Estimates, from a fitted model

For each compound: ML-estimated atomic volume [Å³/atom]; ML-estimated highest phonon frequency [THz]; ML-estimated shear modulus [gigapascals]; ML-estimated bulk modulus [GPa]; ML-estimated Young's modulus [GPa]
Al5Ir3: 14.4 12 93 200 239
P3PbS6Tl: 24 16 13.4 25 32.9
CeNiOS2 (P4/nmm, no. 129): 16.7 15 41.2 100 107
EuFe2Sb2: 22 7.0 25.2 37 65
Ta2CdO6: 12.1 27 77 180 199
GaO4PrSr: 13.4 20 71 140 177
KNaGe2O5: 14.9 28 25.9 49 66
Sr2H0.9Br0.1As (Fd-3m, no. 227): 26 23 25.2 35 60
Pbca CaH5Fe2Br: 11.6 57 22.9 39 59
Ba1.02Y0.15F1.98: 20 9.5 23.5 56 62
CaP2: 21 13 33.0 50 80
BiCaCl6S2 (C2/c, no. 15): 27 14 9.4 20 24.1
KSnTe2: 35 5.0 12.1 22 31.5
CdO2Li0.0072H0.2328: 12.5 49 29.0 100 77
C4Li3N4O2Re: 14.9 67 13.6 23 33.3
P63/mcm Sr5As3F: 27 7.5 29.4 46 71
BGaHgO4: 11.9 38 35.6 110 95
AsScY: 22 7.7 52 80 131
Gd3NZn (Pm-3m, no. 221): 22 8.9 47.9 79 117
Cs0.97K0.03GaSe2: 33 8.5 8.8 19 22.7
B7Si2H9C2: 11.1 86 12.4 19 30.7
Sr18Fe2Se15O5: 27 10 26.4 51 67
AgAsO5Ti: 12.7 28 38.0 90 102
Br3Cl5H9IN: 19.0 73 4.10 10 10.4
Ag2B2F13GaZn: 12.6 33 14.0 37 36.2
B3I3O13Sr10: 19.1 40 27.3 55 68
Al2Ge3K3P6: 24 14 19.5 33 49.0
TiCu2P2: 14.3 12 63 120 165
GeLuW: 18.7 7.6 72 140 188
Al4SiO4: 13.7 24 62 110 159
Ge3Ni2: 14.4 8.3 56 140 150
B2Ru3Ti: 11.4 17 145 300 369